Neural-network predictions for known or invented materials (not first-principles results)

Q: What does ML-DFT (r2SCAN) give for a-Ge19.5Al16.6O63.9 (remark: a learned potential made the glass)?
A: The energy of formation is -2.53 eV atom⁻¹.

Q: What does an ML model of a learned potential give for a-Ge17Al12.8Y7.9O56.7N5.6?
A: The density ρ is 3.91 g/cm3.

Q: What does ML-DFT (r2SCAN) give for the Te_Pb + Pb_Te antisite pair in orthorhombic PbCu2TeSe2 [Imm2] (charge: 0)?
A: The antisite pair formation energy (nearby sites) is 1.52 eV.

Q: What does ML-r2SCAN with hybrid band edges give for the 4H-SiC–a-Nb0.8Ba0.2O2.2 interface (remark: a learned potential made the glass; this method failed a lab check)?
A: The ΔEc (barrier for electrons) is -0.16 eV.

Task: estimate the ML-r2SCAN with hybrid band edges result for the InP–a-Bi2Si2O7 interface (remark: a learned potential made the glass; this method failed a lab check).
Answer: ΔEc (barrier for electrons) 1.89 eV

Task: estimate the ML-DFT (r2SCAN) result for the (10-10) surface of Dy3BeCrS7 [P63].
Answer: surface energy 0.83 J m⁻²

Task: estimate the ML-r2SCANh result for tetragonal SrAu2O4 [I4_1/a].
Answer: electronic part of the relative permittivity (εel) 5.43

Task: estimate the ML-r2SCAN+U and HSE06 result for triclinic Sr2Mo3O8 [P-1].
Answer: electronic part of the relative permittivity (εel) 4.57

Task: estimate the ML-r2SCAN+rVV10 with HSE06 band edges result for a film of hexagonal Cr2AlC(0001) on cubic InAs(110) (remark: this method failed a lab check).
Answer: n-type SBH -0.52 eV

Task: estimate the ML-hybrid DFT (HSE06) result for orthorhombic KGaOSe [Pmc2_1].
Answer: estimated energy gap 3.47 eV

Q: What does ML-r2SCAN+rVV10 with HSE06 band edges give for orthorhombic BaTiO3(100) covered by cubic BaF2(110)?
A: The VBO (BaF2 − BaTiO3) is -2.50 eV.

Q: What does ML-DFT (r2SCAN) give for monoclinic AlInAg2Se4 [P2_1/c]?
A: The incompressibility is 46.0 GPa.

Task: estimate the ML-r2SCAN with hybrid band edges result for amorphous NiO on Si (remark: a learned potential made the glass; this method failed a lab check).
Answer: ΔEc (barrier for electrons) 1.37 eV

Task: estimate the ML-BEEF-vdW, on RPBE's structures result for orthorhombic Ti3VGaGe7(100) [Imm2].
Answer: BEEF-vdW hydrogen adsorption energy E_ads -0.07 eV

Q: What does ML-DFT (r2SCAN) give for LaTiNbO6 [P212121]?
A: The hole effective mass mh* is 5.0 m_e.

Q: What does ML-r2SCAN+rVV10 with HSE06 band edges give for Fd-3m HfMo2(111) on P63/mmc WSe2(0001) (remark: this method failed a lab check)?
A: The n-type SBH is 0.57 eV.

Task: estimate the ML-DFT (r2SCAN) result for dilute-limit Zn incorporation in hexagonal Mg [P6_3/mmc].
Answer: solution energy E_sol (elemental solute reference) 0.02 eV

Task: estimate the ML-r2SCAN+rVV10 result for fcc Pt(100) on top of hexagonal NbB2(10-11) (remark: this method failed a lab check).
Answer: interfacial work of separation 4.47 J m⁻²

Q: What does ML-r2SCAN with HSE06 band edges give for V2C on ZnSe(001) (remark: this method failed a lab check)?
A: The n-type SBH is 1.03 eV.

Q: What does ML-hybrid DFT (HSE06) give for Pb4TiO10 [P3]?
A: The electronic part of the relative permittivity (εel) is 5.99.

Q: What does ML-HSE06 + SOC give for Al0.125Ga0.875As0.8125Sb0.1875/MgS1−xSex (x = 0.125) on InP(001) (remark: this method failed a lab check)?
A: The CBO (MgS0.875Se0.125 − Al0.125Ga0.875As0.8125Sb0.1875) is 0.68 eV.

Q: What does ML-DFT (r2SCAN) give for cubic PdMg2(100) [Fm-3m]?
A: The work function φ is 3.58 eV.

Task: estimate the ML-r2SCAN and r2SCAN+rVV10 result for monoclinic Sn5Se2I6 [C2/m].
Answer: εs 49.8

Task: estimate the ML-hybrid DFT (HSE06) result for O-site F in orthorhombic Ba2SiO4 [Pnma] (remark: further charges may be stable).
Answer: (0/−1) defect level above the top of the valence band 5.19 eV

Q: What does an ML model of a dielectric-dependent hybrid + SOC give for PbHfO3/BaZrO3 on K0.5Ag0.5NbO3(001) (remark: this method failed a lab check)?
A: The CBO (BaZrO3 − PbHfO3) is 1.10 eV.

Q: What does ML-DFT (r2SCAN) give for hexagonal Hf8ZrTi4P2Se18 [P-6]?
A: The electrical resistivity at 300 K is 127 μΩ cm.

Task: estimate the ML-DFT (r2SCAN) result for the Sr_Ni + Ni_Sr antisite pair in cubic Ni2SrS4 [Fd-3m] (charge: 0).
Answer: antisite pair formation energy (nearby sites) 2.44 eV

Q: What does ML-DFT (r2SCAN) give for a film of Y on H-terminated diamond(100)?
A: The interface energy E_int is 1.00 J m⁻².

Task: estimate the ML-hybrid DFT (HSE06) result for CrCuO3 [R-3].
Answer: estimated energy gap 0.87 eV

Q: What does ML-r2SCAN+U give for triclinic CdMn2WO6 [P-1]?
A: The hole effective mass mh* is 5.6 m_e.

Task: estimate the ML-r2SCAN+rVV10 result for orthorhombic Sb2Te3(120) [Pnma] (from the bulk band edges).
Answer: ionization potential (IP) 4.91 eV

Q: What does ML-r2SCAN+rVV10 give for tetragonal NaCa2SnN [P4/mmm]?
A: The estimated energy gap is 0.00 eV.